ZrMn2Zn20Ni2Pt4 [Fd-3m] / ML-r2SCAN meta-GGA / bulk elastic modulus: 127 GPa
monoclinic In₂CoLa₈ [C2/m] / ML-GGA-PBEsol / bulk elastic modulus: 38.4 GPa
tetragonal ZrGeO [I4/mmm] / ML-r2SCAN meta-GGA / bulk elastic modulus: 153 GPa
Ca2Pt [R-3m] / ML-r2SCAN meta-GGA / bulk elastic modulus: 33.4 GPa